{"formula": "In2BAs3O12", "sg": "#176", "xc": "ML-r2SCAN meta-GGA", "predicted derivative of the band gap with respect to ln V [eV]": -2.93}